Surrogate-model predictions

Co3O4 (100) on top of ZnGa2O4 (100) was studied in estimated r²SCAN+rVV10, where its work of separation W_sep equals 4.69 J m⁻².

Within estimated r²SCAN+rVV10, Pmmn Cu3Sn(100) on Pnma YScO3(110) (remark: this method failed a lab check: work of separation) is found to have a work of separation W_sep of 0.95 J m⁻².

Ti5Al2C3 (0001) on top of MgGeP2 (110) was studied in estimated r²SCAN+rVV10 (remark: this method failed a lab check: work of separation), where its work of separation W_sep equals 3.22 J m⁻².

P-31c Ti3O(0001) on P3112 V6C5(0001) was studied in estimated r²SCAN+rVV10, where its work of separation W_sep equals 6.57 J m⁻².

Cmcm BaPd(010) on I4/mcm Co2B(101) was studied in estimated r²SCAN+rVV10, where its work of separation W_sep equals 1.97 J m⁻².

Ti4O5 (101) on top of TiB2 (0001) was studied in estimated r²SCAN+rVV10, where its work of separation W_sep equals 4.97 J m⁻².

Within estimated r²SCAN+rVV10, Pm-3m NdHg(100) on Fm-3m ScSb(100) is found to have a work of separation W_sep of 1.52 J m⁻².

Pm-3m LaPd3(100) on P-62m CaAgAs(10-10) was studied in estimated r²SCAN+rVV10 (remark: this method failed a lab check: work of separation), where its work of separation W_sep equals 2.56 J m⁻².